Surrogate-model predictions

compound & functional & remark & ideal work of separation (W_sep) [J/m2] \\
\hline
TaN (10-10) (P-6m2)/cubic NbN (100) interface & ML-estimated r2SCAN+rVV10 & - & 2 \\
I4/mmm Mn2Au(110) on Pm-3m HoRh(110) & ML-estimated r2SCAN+rVV10 & - & 2.6 \\
Pm-3m BaNbO3(100) on F-43m BeTe(110) & ML-estimated r2SCAN+rVV10 & this method failed a lab check: work of separation & 0.8 \\
orthorhombic CoGe2 (110)/hexagonal WC (10-10) interface & ML-estimated r2SCAN+rVV10 & - & 3.6 \\